Estimated by a model fitted to DFT

Task: estimate the ML-HSE06 result for the (Crᵢ–Bi_Si) defect complex in Si (remark: shallow levels aren't counted).
Answer: (2+/+) CTL above the VBM 0.53 eV